Surrogate-model predictions for real and hypothetical materials (not simulated directly).

Crystal & Symmetry & Case & Method & Remark & Result \\
\hline
triclinic C₁₂H₁₄FN₃ & No. 2 & - & ML-r2SCAN+rVV10 & - & hole mass 9 m_e \\
orthorhombic BCrMgO₄ & No. 62 & - & ML-r2SCAN+U & without LO-TO splitting & highest zone-center phonon frequency 1136 cm⁻¹ \\
monoclinic SnBr₂·2H₂O & No. 14 & - & ML-r2SCAN+rVV10 & - & hole mass 2.0 m_e \\
orthorhombic C₇Fe₂O₇S₂ & No. 62 & point defect Vac_O×, O-rich & ML-r2SCAN+rVV10 & - & formation energy 4.6 eV \\
Ni(Mo) alloy at 800 K & - & - & ML-DFT-r2SCAN & - & free energy of segregation to grain boundaries -0.3 eV \\
non-crystalline 71.2Al₂O₃·19.8ZrO₂·9Ta₂O₅ & - & - & ML-r2SCAN+rVV10 & a learned potential made the glass & density 4.2 g/cm³ \\
monolayer InSe supported on HfSiS & - & - & ML-r2SCAN+rVV10 & - & unrelaxed work of separation 0.3 J/m² \\
Amm2 KNbO₃(010) deposited on Fd3̄m MgAl₂O₄(110) & - & - & ML-r2SCAN+rVV10 & this method failed a lab check & work of separation 2.7 J/m² \\
FrKCdH4 & Cmcm & - & ML-DFT-r2SCAN & - & predicted band gap 3.3 eV \\
Ni3Ru on amorphous Al2O3 with 2 O/nm² between them & - & - & ML-DFT-r2SCAN & a learned potential made the glass & unrelaxed work of separation 1.8 J/m² \\
Li2LaYSe4 & P2/m & - & ML-DFT-HSE06 & - & predicted band gap 2.3 eV \\
Bi & C2/m & dilute Si solute & ML-r2SCAN+rVV10 & - & heat of solution from its element 1.1 eV \\